These calculated values have been blurred a little, so none is exact

monoclinic Ga2O3, C on O's site next to N on O's site by approximate HSE06 (remark: the host may rearrange around C_O(+2)) -> stabilization energy of the pair in C_O(+2) + N_O(-1) → C_O–N_O(+1) 2.7 eV
C (Fd-3m), oxygen substituting for carbon next to a sulfur atom occupying a carbon site by approximate HSE06 -> Fermi-level-dependent binding energy at the valence band's top 0.67 eV
zinc-blende GaAs (F-43m), first-neighbour pair formed by Te at a site normally held by As and Te occupying one As site by approximate HSE06 -> binding energy (positive if they attract) (Te_As(+1) + Te_As(+1) → Te_As–Te_As(+2)) 0.19 eV
zinc-blende GaSb, Si_Sb-Te_Sb complex by approximate HSE06 -> binding energy with the Fermi level at mid-gap 0.46 eV
β-Si3N4, Hf on Si's site next to Hf on Si's site by approximate HSE06 -> association energy for Hf_Si(0) + Hf_Si(0) → Hf_Si–Hf_Si(0) 0.3 eV
wurtzite GaN, Li_Ga-O_N pair by approximate HSE06 -> association energy for Li_Ga(0) + O_N(+1) → Li_Ga–O_N(+1) 0.97 eV
diamond cubic Si (Fd-3m), C on Si's site next to Pt on Si's site by approximate HSE06 -> binding energy of the pair in charge state 0 0.3 eV
rock-salt MgO, F on O's site next to a vacancy of Mg by approximate HSE06 -> reaction energy gain for F_O(+1) + v_Mg(0) → F_O–v_Mg(+1) 0.41 eV
monoclinic HfO2, complex of Mg at a Hf site and Ti replacing a Hf atom by approximate HSE06 -> energy gain upon Mg_Hf(-2) + Ti_Hf(-1) → Mg_Hf–Ti_Hf(-3) -0.63 eV
monoclinic ZrO2, Ca on Zr's site next to Cl on O's site by approximate HSE06 (remark: the host may rearrange around Ca_Zr–Cl_O(+3); Ca_Zr–Cl_O(+3) may not be converged; the host may rearrange around Ca_Zr(0); the host may rearrange around Cl_O(+3)) -> binding energy (positive if they attract) (Ca_Zr(0) + Cl_O(+3) → Ca_Zr–Cl_O(+3)) 1.35 eV
HfZrO4 (Pc), W_Hf-V_O complex, an ordered alloy by approximate HSE06 -> complex binding energy for total charge +3 -0.14 eV
wurtzite ZnO, nearest-neighbor pair of a Zn vacancy and N replacing an O atom by approximate HSE06 (remark: N_O–v_Zn(+3) can rearrange into a lower defect; N_O–v_Zn can rearrange into a lower defect; the host may rearrange around N_O(+3)) -> defect-pair binding energy for N_O(+3) + v_Zn(0) → N_O–v_Zn(+3) 5.32 eV
bulk 2H-WS2, H interstitial next to an extra, interstitial H atom by approximate HSE06 -> complex binding energy, H_i(0) + H_i(0) → H_i–H_i(0) 2.84 eV
4H-SiC, As substituting for Si paired with Ti replacing a Si atom by approximate HSE06 -> complex binding energy for total charge +1 -0.03 eV
α-quartz SiO2 (P3221), Hf_Si-Li_i pair by approximate HSE06 -> binding energy for Hf_Si(0) + Li_i(+1) → Hf_Si–Li_i(+1) -0.08 eV
hexagonal La2O3, vacant La site beside Si at a La site by approximate HSE06 (remark: the host may rearrange around Si_La–v_La(+1); Si_La–v_La can rearrange into a lower defect; the host may rearrange around v_La(0)) -> energy gain upon Si_La(+1) + v_La(0) → Si_La–v_La(+1) 0.72 eV
zinc-blende AlAs, O on As's site next to interstitial H by approximate HSE06 -> pair binding energy for a Fermi level at mid-gap 1.62 eV
2H-WSe2 (P63/mmc), 1NN complex of interstitial H with the V_W defect by approximate HSE06 -> charge-conserving binding energy for v_W(-2) + H_i(0) → v_W–H_i(-2) 1.82 eV
zinc-blende ZnSe (F-43m), nearest-neighbor pair of a V_Se vacancy and an Al_Zn substitution by approximate HSE06 (remark: the host may rearrange around Al_Zn–v_Se(0)) -> E_B (neutral) 0.33 eV
cubic BN, substitutional O on the N site directly beside Mg substituting for B by approximate HSE06 -> E_B (neutral) 6.88 eV
diamond-cubic Ge (Fd-3m), F_i defect next to the Ge monovacancy by approximate HSE06 -> binding energy (positive if they attract) (v_Ge(-1) + F_i(+1) → v_Ge–F_i(0)) 2.03 eV
cubic Y2O3 (Ia-3), Hf occupying one Y site directly beside a vacant O site by approximate HSE06 -> binding energy in the neutral charge state 0.06 eV
bixbyite In2O3, vacancy left by a missing In atom as a nearest neighbour of one F atom in place of a host O atom by approximate HSE06 (remark: the host may rearrange around F_O–v_In(+2); v_In(+2) can rearrange into a lower defect; the host may rearrange around v_In(+2)) -> binding energy (Fermi level at the host's own trapped hole's level) 0.28 eV
α-Al2O3, substitutional germanium on the aluminum sublattice paired with germanium in place of one aluminum atom by approximate HSE06 -> binding energy (positive if they attract) (between neutral defects) 1.29 eV